Estimates for ideal, clean interfaces

{"formula": "AuSn4(010) covered by NiS(02-21)", "xc": "ML-r²SCAN+rVV10", "interfacial work of separation [J m⁻²]": 0.9}
{"formula": "TmNiSb(110) covered by TiPtGe(110)", "xc": "ML-r²SCAN+rVV10", "interfacial work of separation [J m⁻²]": 3.5}
{"formula": "PbTe(100) covered by Au(110)", "xc": "ML-r²SCAN+rVV10", "remark": "this method failed a lab check: work of separation", "interfacial work of separation [J m⁻²]": 1.2}
{"formula": "Pt(100) covered by Zr5Te4(110)", "xc": "ML-r²SCAN+rVV10", "interfacial work of separation [J m⁻²]": 2.7}
{"formula": "La(111) on TiSi2(111) (C54 structure)", "xc": "ML-r²SCAN+rVV10", "remark": "this method has passed no lab check, and failed one on pairs that react", "interfacial work of separation [J m⁻²]": 2.6}
{"formula": "AgAlSe2(103) covered by FeNi(100)", "xc": "ML-r²SCAN+rVV10", "remark": "this method failed a lab check: work of separation", "interfacial work of separation [J m⁻²]": 2}
{"formula": "Ga2AsP(100) [zincblende (110)] covered by Hf3AlN(001)", "xc": "ML-r²SCAN+rVV10", "remark": "this method failed a lab check: work of separation", "interfacial work of separation [J m⁻²]": 2.1}
{"formula": "I4/m Ti4O5(100) on Fm-3m ZrN(100)", "xc": "ML-r²SCAN+rVV10", "interfacial work of separation [J m⁻²]": 1.8}
{"formula": "I4/mmm WSi2(101) on P6/mmm NdGa2(10-12)", "xc": "ML-r²SCAN+rVV10", "interfacial work of separation [J m⁻²]": 2.6}
{"formula": "Pm-3m HfRu(110) on P4/nmm CuMnAs(100)", "xc": "ML-r²SCAN+rVV10", "interfacial work of separation [J m⁻²]": 3.3}
{"formula": "Im-3m Nb(110) on F-43m GaAs(111)A", "xc": "ML-r²SCAN+rVV10", "remark": "this method failed a lab check: work of separation", "interfacial work of separation [J m⁻²]": 2.5}
{"formula": "SrMg2Sb2(0001) covered by SrSn2As2(0001)", "xc": "ML-r²SCAN+rVV10", "remark": "this method failed a lab check: work of separation", "interfacial work of separation [J m⁻²]": 0.4}
{"formula": "Pnma PtSi(011) on Pm-3m YbHg(111)", "xc": "ML-r²SCAN+rVV10", "interfacial work of separation [J m⁻²]": 2.3}
{"formula": "Ac(111) covered by Ti5Se4(100)", "xc": "ML-r²SCAN+rVV10", "interfacial work of separation [J m⁻²]": 1.3}
{"formula": "SrNb4O6(001) covered by PtGe2(110)", "xc": "ML-r²SCAN+rVV10", "interfacial work of separation [J m⁻²]": 1.2}
{"formula": "TiN(001)/TaB(101)", "xc": "ML-r²SCAN+rVV10", "remark": "this method has passed no lab check, and failed one on pairs that react", "interfacial work of separation [J m⁻²]": 2.1}